# Values estimated by a neural network for possibly hypothetical materials (not simulated directly)

ML-r²SCAN predicts that C₁₀H₁₄O₂ [P2₁, No. 4] has an electronic permittivity by r2SCAN of 2.64. ML-PBEsol+U predicts that Hf₃Cu₇Ni₃S₂O₂₂ [P2₁, No. 4] has an electronic permittivity of 5.32. ML-r2SCANh predicts that Zr₂FeNiSb₂ [P2/c, No. 13] has an electronic permittivity of 18.7. ML-r²SCAN gives NaMgBO₃ [P6₃/mmc, No. 194] an electronic permittivity by r2SCAN of 2.56. ML-r²SCAN gives V₁₃S₁₆ [P1̄, No. 2] an electronic permittivity of 17.2. ML-r²SCAN predicts that Si2SnW3S12 [C2/c] has an electronic permittivity by r2SCAN of 7.39. ML-HSE predicts that Nd2Mo3O12 [C2/c] has an electronic permittivity of 3.70. ML-r²SCAN gives YAgS₂ [P2/m, No. 10] an electronic permittivity by r2SCAN of 6.41. ML-r²SCAN predicts that YZnBr5 [C2/c] has an electronic permittivity by r2SCAN of 3.30. ML-r²SCAN gives Mg₄GeO₅ [C2/m, No. 12] an electronic permittivity of 3.94. ML-r²SCAN predicts that Bi₆PoO₁₂ [Pnnm, No. 58] has an electronic permittivity by r2SCAN of 5.86. ML-r²SCAN predicts that Mg₈Hg₂Se₅S₅ [R3m, No. 160] has an electronic permittivity of 5.06.